Output of a DFT surrogate for known or invented materials (not simulated directly)

YSc5AgIrRh4 (space group C2/m, #12) was studied in ML-DFT (r2SCAN), where its optical reflectivity R at 550 nm equals 43.1 %.
Within ML-r²SCAN+rVV10, Cs6MnTe4 (space group P63mc, #186) is found to have a valence-band separation E_v1 − E_v2 within the VBM spin channel of 0.000 eV.
Within ML-DFT (r2SCAN), Sr3Pt2Ga3 (space group I4/m, #87) is found to have an atomization energy per atom of 3.91 eV/atom.
Au2Ta3S6 (space group P63/mmc, #194) was studied in ML-DFT (r2SCAN), where its D(E_F) equals 0.304 per eV per atom.